Properties predicted by machine learning for materials that may not exist

[ML-DFT (r2SCAN)] Li2RhF5 in Cmcm, (310) surface, from the bulk band edges: electron affinity (EA) = 5.2 eV
[ML-hybrid DFT (HSE06)] (001)-oriented AsOBr surface in P21/c, monoclinic, from the bulk band edges: electron affinity (EA) = 3.1 eV
[ML-hybrid DFT (HSE06)] PbSb2S4 in Pnma, (120) surface, from the bulk band edges: electron affinity (EA) = 4.1 eV
[ML-hybrid DFT (HSE06)] (11-2)-oriented Ba2TeWO6 surface in C2/m, monoclinic, from the bulk band edges: electron affinity (EA) = 2.3 eV
[ML-hybrid DFT (HSE06)] (010)-oriented In4BaSe7 surface in Pc, monoclinic, from the bulk band edges: electron affinity (EA) = 4.1 eV
[ML-hybrid DFT (HSE06)] CaSc2O4 in C2/m, (20-1) surface, from the bulk band edges: electron affinity (EA) = 1.4 eV
[ML-r2SCAN+rVV10] (10-1)-oriented C6H17AsN2O5 surface in P-1, triclinic, from the bulk band edges: electron affinity (EA) = 1.3 eV
[ML-hybrid DFT (HSE06)] (0001)-oriented Fe6Mg3O11 surface in P-3m1, trigonal, from the bulk band edges: electron affinity (EA) = 3.3 eV